Machine-learning estimates, not calculations

a cubic VRh$_{3}$(100)/cubic GaSb(100) stack was studied in surrogate r2SCAN+rVV10 (remark: this method failed a lab check: work of separation), where its work of interfacial separation equals 3.06 J m⁻². Within surrogate r2SCAN+rVV10, an orthorhombic SrRuO$_{3}$(010)/cubic NdZn(100) stack is found to have a work of interfacial separation of 4.84 J m⁻². Within surrogate r2SCAN+rVV10, a tetragonal FePt(100)/tetragonal NbAs(001) stack is found to have a work of interfacial separation of 4.48 J m⁻². Within surrogate r2SCAN+rVV10, Cu(001) bonded to BeO(11−20) (remark: this method failed a lab check: a work of adhesion's change between two substrates) is found to have a work of separation (WoS) of 0.69 J m⁻². a cubic NiAl(110)/cubic LaTe(100) stack was studied in surrogate r2SCAN+rVV10, where its work of interfacial separation equals 1.47 J m⁻². a cubic ZrOS(100)/cubic TiPtSn(100) stack was studied in surrogate r2SCAN+rVV10, where its work of interfacial separation equals 1.52 J m⁻². an orthorhombic Cr$_{3}$C$_{2}$(001)/rhombohedral Pd$_{20}$Te$_{7}$(11-20) stack was studied in surrogate r2SCAN+rVV10, where its work of interfacial separation equals 3.25 J m⁻². an orthorhombic Na$_{2}$PtO$_{2}$(010)/cubic SrPo(100) stack was studied in surrogate r2SCAN+rVV10, where its work of interfacial separation equals 0.75 J m⁻². Within surrogate r2SCAN+rVV10, a rhombohedral PdCoO$_{2}$(0001)/hexagonal MoC(10-10) stack is found to have a work of interfacial separation of 5.35 J m⁻². Within surrogate r2SCAN+rVV10, a trigonal Ta$_{2}$N(10-10)/TiSi$_{2}$(001) (Fddd) stack is found to have a work of interfacial separation of 3.73 J m⁻². K(110) bonded to Li-terminated LiAlO$_{2}$(101) was studied in surrogate r2SCAN+rVV10 (remark: this method failed a lab check: a work of adhesion's change between two substrates), where its work of separation (WoS) equals 0.38 J m⁻². Within surrogate r2SCAN+rVV10, P63/mmc La(0001) on Pm-3m HfRu(100) is found to have a work of interfacial separation of 4.25 J m⁻².